## Mn4Rh2AuCo in I4mm, #107, (100)-oriented surface
ML-r²SCAN results
surface energy σ: 1.86 J/m²

## interface of In0.0625Ga0.9375Sb with AlAs0.125Sb0.875, (001) orientation, at the in-plane lattice constant of In0.125Al0.875Sb
ML-HSE06 + spin-orbit coupling results
remark: this method failed a lab check
conduction band discontinuity ΔEc (positive if higher in the second layer): 0.55 eV

## TmMoO4F in C2/m, Nb on Mo's site, in the growth that favours it most
ML-r2SCAN with HSE06 band edges results
remark: further charges may be stable
defect formation energy E^f for a mid-gap Fermi level: 2.46 eV

## monolayer GaTe supported on PdBi2
ML-r2SCAN+rVV10 results
unrelaxed work of adhesion: 0.27 J/m²